1. Nd12Sc4Ga2O27 (C2), Ga and Nd on each other's sites, charge: 0: ML-r2SCAN defect formation energy E_form of a closely spaced antisite pair 2.37 eV
2. CaMnBeP₂ (P3m1), phosphorus vacancy: ML-DD-RSH-CAM (remark: further charges may be stable) (+/0) defect level above the top of the valence band 1.18 eV
3. 1L-Sb₂Te₃ on an AuAl₂ (111) electrode: ML-r2SCAN+rVV10 unrelaxed separation energy per unit area 0.79 J m⁻²
4. Ta₁₂Ga₂Fe₄N₃ (P1̄): ML-r2SCAN formation enthalpy -0.51 eV/atom
5. amorphous As19In21Se60: ML-r2SCAN (remark: a learned potential made the glass) low-frequency dielectric constant 16.5
6. Se₃Al (Pmmn), Seᵢ migration, path: the easiest: ML-r2SCAN on a learned potential's paths migration energy barrier 0.35 eV
7. amorphous Al56Zr17Ti14La13 oxide: ML-r2SCAN with HSE06's shift (remark: a learned potential made the glass; this method failed a lab check) predicted Tauc gap energy E_T 4.55 eV
8. CuIr₂S₄ (Fd3̄m), Cu–Ir exchange defect, charge: 0: ML-r2SCAN defect formation energy E_form of a closely spaced antisite pair 1.75 eV